Machine-learning estimates, not calculations

| Compound | Symmetry | System | Method | Remark | Result |
|---|---|---|---|---|---|
| monoclinic HfO2 | - | nearest-neighbour configuration of an interstitial Na atom and Sn at a site normally held by Hf | ML-estimated HSE06 | - | binding energy (positive if they attract) (Sn_Hf(-2) + Na_i(+1) → Sn_Hf–Na_i(-1)) 0.75 eV |
| zircon, ZrSiO4 | - | nearest-neighbor pair of substitutional W on the Si sublattice and Al substituting for Si | surrogate HSE06 | shallow levels aren't counted | thermodynamic charge transition level (-1/-2) from the valence band 6.09 eV |
| HfZrO4 | Pc | first-neighbour pair formed by Si occupying one Hf site and a single Zn atom replacing Hf, an ordered alloy | estimated HSE06 | - | binding energy for Si_Hf(-2) + Zn_Hf(-2) → Si_Hf–Zn_Hf(-4) -0.01 eV |
| rutile GeO2 | P42/mnm | F_O substitution beside copper on the germanium site | estimated HSE06 | shallow levels aren't counted | transition level for 0/-1 relative to the VBM 1.09 eV |